Estimated by a model fitted to DFT

{"compound": "2H-tungsten diselenide", "system": "rhenium–rhenium complex (Re_W–Re_W)", "method": "ML-predicted HSE", "association energy for (Re_W-Re_W)• from Re_W× + Re_W• (isolated defects minus complex) [eV]": 0.12}
{"compound": "zircon-type ZrSiO4", "system": "boron–calcium complex (B_Zr–Ca_Zr)", "method": "ML-estimated HSE", "association energy for (B_Zr-Ca_Zr)′′ from B_Zr× + Ca_Zr′′ (isolated defects minus complex) [eV]": 0.77}
{"compound": "cadmium telluride", "system": "phosphorus–beryllium complex (P_Te–Be_i)", "method": "ML-estimated HSE", "association energy for (P_Te-Be_i)• from P_Te′ + Be_i•• (isolated defects minus complex) [eV]": 1.21}
{"compound": "IGZO", "space_group": "P2/m", "system": "titanium–vacancy complex (Ti_Ga–V_Ga), alloy in an ordered configuration", "method": "ML-HSE", "association energy for (Ti_Ga-V_Ga)′ from Ti_Ga• + V_Ga′′ (isolated defects minus complex) [eV]": 1.26}